Machine-learning estimates, not calculations

Compound & Functional & Remark & Work of separation [J/m²] \\
\hline
PtGeSe(010) deposited on Ba2BiSbO6(01-12) & estimated r2SCAN+rVV10 & - & 0.58 \\
Ba(110) on TaSi2(10−11) (C40 structure) & estimated r2SCAN+rVV10 & this method has passed no lab check, and failed one on pairs that react & 1.99 \\